These calculated values have been blurred a little, so none is exact

compound  space group  system  functional  remark  result
h-BN  -  carbon replacing boron complexed with nitrogen on the boron site  approximate HSE06 hybrid DFT  some electrons of C_B–N_B(-2) may be the host's own  E(−/2−) - E_VBM 5.11 eV
cubic diamond (C)  -  interstitial carbon  approximate HSE06 hybrid DFT  -  E(0/−) - E_VBM 4.31 eV
4H-SiC  P6₃mc  boron replacing carbon complexed with boron replacing carbon  approximate HSE06 hybrid DFT  -  E(−/2−) - E_VBM 1.76 eV
rocksalt MgO  -  titanium replacing magnesium complexed with a missing oxygen atom  approximate HSE06 hybrid DFT  -  E(3+/2+) - E_VBM 2.72 eV